Surrogate-model predictions

alpha-Al2O3, Nb_Al substitutional defect in the first coordination shell of Ti substituting for Al
functional: ML-HSE06
remark: shallow levels aren't counted
position of the -1/-2 level above the VBM: 7.39 eV

bulk 2H-WSe2, F on Se's site next to La on W's site
functional: ML-estimated HSE06
binding energy of the complex formed via F_Se(+1) + La_W(-1) → F_Se–La_W(0): 1.76 eV

SiC (P63mc), vacancy-mediated Mg diffusion, 4H, on Si's site, paired with a vacancy of Si, charge -3
functional: ML-predicted HSE06
diffusion barrier: 3.59 eV

zinc-blende GaAs, nearest-neighbour pair of Hf on the Ga sublattice and one Hf atom in place of a host Ga atom
functional: estimated HSE06
remark: shallow levels aren't counted
+2/0 level, VBM-referenced: 1.29 eV

bulk 2H-MoS2, Ge at a site normally held by Mo adjacent to Ta occupying one Mo site
functional: ML-HSE06
remark: shallow levels aren't counted
-2/-3 transition level relative to the CBM (downward): 0.21 eV

baddeleyite-type HfO2, Nb atom occupying a Hf site paired with a Ta atom occupying a Hf site
functional: surrogate HSE06
remark: shallow levels aren't counted
+1/0 level, VBM-referenced: 4.25 eV

α-quartz SiO2, Ga at a Si site paired with Nb replacing a Si atom
functional: ML-HSE06
binding energy (positive if they attract) (Fermi level at the conduction band's bottom): -0.74 eV

silicon, Al on the Si site next to a vacant Si site
functional: ML-HSE06
remark: shallow levels aren't counted
(+1/0) level measured from the valence band maximum: 0.21 eV

wurtzite GaN, interstitial Cl beside substitutional W on the Ga sublattice
functional: ML-HSE06
remark: shallow levels aren't counted
ε(+1/0) − E_V: 2.41 eV

zinc-blende ZnTe, Cl on the Te sublattice in the first coordination shell of S on the Te sublattice
functional: surrogate HSE06
pair binding energy for a Fermi level at mid-gap: 0.18 eV

hafnon, HfSiO4, interstitial S atom with charge 0
functional: ML-predicted HSE06
diffusion barrier: 0.64 eV

rutile TiO2, vacancy of O next to interstitial Co
functional: surrogate HSE06
binding energy associated with v_O(+2) + Co_i(+3) → v_O–Co_i(+5): 0.21 eV